Surrogate-model predictions

- ZnSe, diffusion of interstitial manganese, q=+3: surrogate DFT (r2SCAN) migration barrier 0.83 eV
- cubic In₂O₃ (Ia3̄, No. 206), vacancy-mediated silver diffusion on the indium sublattice, bixbyite, q=-5: ML-hybrid DFT (HSE06) migration barrier 1.98 eV